Estimates for ideal, clean interfaces

| Compound | Functional | Remark | Work of separation per unit area [J/m^2] |
|---|---|---|---|
| orthorhombic LaRh(010)/cubic BP(100) junction | surrogate r2SCAN+rVV10 | this method failed a lab check: work of separation | 2.7 |
| Fm-3m Yb(100) on Cmcm HfGe2(021) | surrogate r2SCAN+rVV10 | - | 2.3 |
| P63/mmc Ti2InN(0001) on Fdd2 PtF4(010) | surrogate r2SCAN+rVV10 | this method failed a lab check: work of separation | 7.5 |
| hexagonal Co(0001)/cubic Sc4C3(110) junction | surrogate r2SCAN+rVV10 | this method failed a lab check: work of separation | 3 |